Machine-learning estimates for real and hypothetical materials (not simulated directly).

glassy aluminum tantalum silicon oxide (Al₀.₈₃Ta₀.₀₈Si₀.₀₉O₁.₆₂₅) was studied in ML-DFT-r2SCAN (remark: a learned potential made the glass), where its static k value equals 9.
The (010) surface of HoAlGe (space group Cmcm) was studied in ML-r²SCAN+rVV10, where its surface formation energy equals 1.4 J/m².
Within an ML model of a dielectric-dependent hybrid with spin–orbit coupling, PbTiO3/KNbO3 on PrScO3(001) (remark: this method failed a lab check) is found to have a valence band discontinuity ΔEv (positive if higher in the first layer) of 0.9 eV.
In(101) in contact with rutile-type SnO₂(100) was studied in ML-r²SCAN+rVV10 with HSE06 band edges, where its electron Schottky barrier equals -0.7 eV.
Fe₂RuW (space group #123) was studied in ML-DFT-r2SCAN, where its bare plasma frequency ωpl equals 5.0 eV.
Within ML-DFT-HSE06, BaCs₂O₄Si (space group #64) is found to have a ΔEf of -2.5 eV per atom.
ZrZnMn (space group C2/m) was studied in ML-DFT-r2SCAN, where its shear modulus μ equals 58 GPa.
Within ML-DFT-r2SCAN, Ac₆Ca₂MgO₁₈Ti₃ (space group #51) (remark: without LO-TO splitting) is found to have an ω_max(Γ) of 776 1/cm.
Mg(101̄0)/1L-MoSSe (S side down) was studied in ML-r²SCAN+rVV10 with HSE06 band edges (remark: this method failed a lab check), where its electron Schottky barrier equals 0.3 eV.
Within ML-DFT-r2SCAN, Re in the Pt matrix (T = 800 K) is found to have a segregation free energy at grain boundaries (ΔF_seg) of 0.0 eV.
Ca₆Ga₄In₃O₂₄P₃ (space group #14) was studied in ML-DFT-HSE06, where its estimated energy band gap equals 4.7 eV.
N on Te's site in InSiTe3 (space group P-31m) was studied in ML-r²SCAN+rVV10 with HSE06 band edges (remark: further charges may be stable), where its (0/-1) acceptor level above the valence band equals 0.1 eV.
Within ML-DFT-r2SCAN, Mn₂PdSc₄Zn (space group #123) is found to have an estimated energy band gap of 0.0 eV.
Within ML-r²SCAN+rVV10, the DyNaTe₂(0001) surface (space group #166) (from the bulk band edges) (remark: 4f levels left out) is found to have an ionization potential of 3.2 eV.
Within ML-DFT-HSE06, C_O in DyLaO₃ (space group #156) (remark: further charges may be stable; 4f levels left out) is found to have a (0/-1) acceptor level above the valence band of 3.0 eV.
an In₀.₉₃₇₅Al₀.₀₆₂₅As₀.₉₃₇₅Sb₀.₀₆₂₅/AlP₀.₇₅Sb₀.₂₅ heterostructure, (001) orientation, at the in-plane lattice constant of GaSb was studied in ML-HSE06 with spin–orbit coupling (remark: this method failed a lab check), where its conduction band discontinuity ΔEc (positive if higher in the second layer) equals 0.5 eV.
Ga₅O₁₂Tl₃ (space group #230) was studied in ML-DFT-r2SCAN, where its shear modulus μ equals 65 GPa.
The (10-11) surface of CrB2 (space group P6/mmm) was studied in an ML model of the study of adsorption in HSE06+D4 (starting from r²SCAN's structures), where its energy of adsorption of oxygen from D4-corrected HSE06 equals -0.9 eV.
the PdSn/AlN(0001) interface was studied in ML-DFT-r2SCAN, where its interfacial energy σ equals 2.2 J/m².
glassy Se-Te-Si (34 at.% Te and 19 at.% Si, balance Se) was studied in ML-r²SCAN+D3 (remark: a learned potential made the glass), where its estimated Eg (without band tails) equals 1.4 eV.
Within ML-DFT-r2SCAN, Co₁₄Cu₃GeNi₂Se (space group #6) is found to have an estimated energy band gap of 0.0 eV.
Within ML-DFT-r2SCAN, GaMnMoO₆ (space group #102) (temp. 300 K) is found to have a phonon thermal conductivity of the isotopically pure crystal of 15 W/m·K.
Within ML-DFT-r2SCAN, Sr3USb4 (space group P2/c) is found to have a ΔEf of -1.0 eV per atom.
Within ML-r²SCAN+U, Rb3CrCl6 (space group I4/mmm) is found to have a shear modulus μ of 8 GPa.
the Ca₂Cu₁₇(123̄2) surface (space group #166) was studied in ML-DFT-r2SCAN, where its surface formation energy equals 1.4 J/m².
Within ML-r²SCAN+D4, BrIRu (space group #156) is found to have a shear modulus μ of 16 GPa.
Cu₄S₃Se (space group #160) was studied in ML-r²SCAN+rVV10, where its B0 equals 90 GPa.
Within ML-r²SCAN+rVV10, AgCd₄Li₃Te₁₂Tl₄ (space group #2) is found to have a B0 of 29 GPa.
glassy Te-Se-Sb (19 at.% Se and 6 at.% Sb, balance Te) was studied in ML-r²SCAN+rVV10 (remark: a learned potential made the glass), where its formation energy E_f equals 0.1 eV per atom.
the Rb₆S₈TaV(111) surface (space group #115) was studied in ML-DFT-r2SCAN, where its surface formation energy equals 0.2 J/m².
BH₂Na₄O₉V₅ (space group #23) was studied in ML-r²SCAN+U, where its ΔEf equals -2.0 eV per atom.
Within ML-DFT-HSE06, As_Se in Au₂O₆Se (space group #136) (remark: further charges may be stable) is found to have a (0/-1) acceptor level above the valence band of 0.5 eV.